Crystal, Space group, Case, Functional, Remark, Result
Mg3GeO4, R-3m, -, ML-r²SCAN, -, formation energy -2.43 eV atom⁻¹
InAsP (18.75% P)/InAsP (6.25% P) heterojunction on a (001) In0.125Al0.875Sb substrate, -, -, ML-HSE06 + spin-orbit coupling, this method failed a lab check, CBO (InAs0.9375P0.0625 relative to InAs0.8125P0.1875) -0.05 eV
Tl3VCu9P4O18, C2/m, -, ML-r2SCAN+U, -, shear modulus 18.3 GPa
BiNd2O3F3, Cm, -, ML-r2SCAN+rVV10, 4f levels left out, estimated energy gap 3.87 eV
MnGa2FeMo5, Ibam, -, ML-r²SCAN, -, shear modulus 97 GPa
FePdP(001) slab, P4/nmm, -, ML-r²SCAN, -, WF 4.37 eV
BiTe3, Cmcm, "Te and Bi on each other's sites, charge: 0", ML-r2SCAN+rVV10, -, E_f (close antisite pair) 0.46 eV
rhombohedral CaCN2(01-12)/cubic Cs2SnCl6(111), -, -, ML-r2SCAN+rVV10 with HSE06 band edges, -, VBO (CaCN2 relative to Cs2SnCl6) 2.80 eV